At the ML-r²SCAN level, the TaPt3–6H-SiC(0001) interface shows an energy per unit interface area of 1.3 J/m^2.
At the ML-r²SCAN level, the Mo–CdTe(110) interface shows an energy per unit interface area of 1.5 J/m^2.
According to ML-r²SCAN, the Ta3B4–ZnO(0001) interface has an energy per unit interface area of -0.8 J/m^2.
According to ML-r²SCAN, the RuO2–β-Ga2O3(001) interface has an energy per unit interface area of 1.6 J/m^2.
According to ML-r²SCAN, the Ti3Au–c-BN(001) interface has an energy per unit interface area of 2.5 J/m^2.
At the ML-r²SCAN level, the OsO2–GaSb(001) interface shows an energy per unit interface area of -1.8 J/m^2.
At the ML-r²SCAN level, the Ta2Si–AlGaN2(0001) interface shows an energy per unit interface area of 1.6 J/m^2.
At the ML-r²SCAN level, the YRh5–ZnTe(110) interface shows an energy per unit interface area of -0.3 J/m^2.
According to ML-r²SCAN, the PdSn3–GaAs(110) interface has an energy per unit interface area of 0.7 J/m^2.
According to ML-r²SCAN, the Sc5Si3–Si(110) interface, with F segregated at the interface has an energy per unit interface area of -0.9 J/m^2.
At the ML-r²SCAN level, Sc3CoC4 on BAs(001) shows an energy per unit interface area of 0.2 J/m^2.
According to ML-r²SCAN, TaB2 on H-terminated diamond(110) has an energy per unit interface area of 1.3 J/m^2.